Estimated by a model fitted to DFT

Si3N4 in P63/m, Fe in interstitial configuration carrying total charge +3, β-phase by ML-estimated r2SCAN -> migration barrier 0.35 eV
rhombohedral perovskite LaAlO3, H at an interstitial site next to Fe on the Al sublattice by surrogate HSE06 -> energy lowering upon pairing, Fe_Al(0) + H_i(+1) → Fe_Al–H_i(+1) 0.18 eV